Rough figures, taken from calculations and perturbed at random

monoclinic HfO2, Al_Hf-Ti_Hf complex
functional: approximate HSE06
binding energy of the -1 complex: 0.15 eV